Machine-learning estimates, not calculations

Within ML-predicted DFT-HSE06, the (S_C + Sb_Si) complex in 3C-SiC (remark: shallow levels aren't counted) is found to have a (3+/2+) level relative to the valence band maximum of 1.62 eV.
Within ML-predicted DFT-HSE06, the (Na_Hf + Cu_i) complex in monoclinic HfO2 (remark: shallow levels aren't counted) is found to have a (1-/2-) level relative to the valence band maximum of 3.31 eV.